Learned estimates of DFT results (not simulated directly):

Ag2CuAsTe4 (space group I-4, tetragonal) by ML-r²SCAN+rVV10 → DOS at EF 0.163 per eV per atom